According to ML-r2SCAN, V3Ge (space group No. 223) has a mean linear CTE at 300 K of 8.1 10⁻⁶/K.